Estimated by a model fitted to DFT

We ran ML-predicted HSE06 on the Nb_Al substitutional defect with substitutional Cd on the Al site as its nearest neighbour in alpha-Al2O3 (remark: shallow levels aren't counted) and found that its -2/-3 ionization level above the VBM is 8.08 eV. We ran ML-HSE06 on Zn on C's site next to a vacancy of C in C in Fd-3m and found that its pair binding energy at total charge -1 is 7.69 eV. We ran ML-HSE06 on the Si monovacancy immediately neighbouring a single Al atom replacing Si in silicon (remark: shallow levels aren't counted) and found that its 0/-1 ionization level above the VBM is 0.57 eV. When a complex of Nb replacing a Zn atom and a Cr_i interstitial in crystalline InGaZnO4, with Ga and Zn ordered in rows is calculated with ML-predicted HSE06 (remark: shallow levels aren't counted), the transition level above valence band (+3/+2) is 2.22 eV. When F on C's site next to interstitial Li in 4H-SiC is calculated with estimated HSE06 (remark: shallow levels aren't counted), the transition level above valence band (+2/+1) is 2.01 eV. We ran ML-HSE06 on Re_i [+2] in La2O3 (hexagonal) and found that its migration barrier is 1.91 eV. We ran surrogate HSE06 on the nearest-neighbour pair of interstitial H and Ni at an interstitial site in tetragonal SrTiO3 in I4/mcm (remark: shallow levels aren't counted) and found that its +3/+2 level, VBM-referenced is 1.9 eV. We ran ML-estimated HSE06 on Cl(i), q = -1 in Y2O3 in Ia-3 (bixbyite) and found that its migration barrier is 1.67 eV. We ran ML-predicted HSE06 on In at a Hf site next to a vacant Si site in HfSiO4 in I41/amd and found that its pair binding energy (In_Hf(-1) + v_Si(-4) → In_Hf–v_Si(-5)) is -1.22 eV. We ran ML-predicted HSE06 on Se on O's site next to a vacancy of O in low quartz (SiO2) and found that its charge-conserving binding energy for Se_O(0) + v_O(-1) + e⁻ → Se_O–v_O(-2) is 1.07 eV. When the 0 state of Si(Zn) diffusing via V(Zn) in ZnSe (zinc-blende) is calculated with ML-estimated r2SCAN, the migration barrier is 1.94 eV. When the In-on-Sn substitution as a nearest neighbour of one Be atom in place of a host Sn atom in rutile SnO2 is calculated with ML-predicted HSE06 (remark: shallow levels aren't counted), the location of ε(-1/-2) above the valence band edge is 1.63 eV.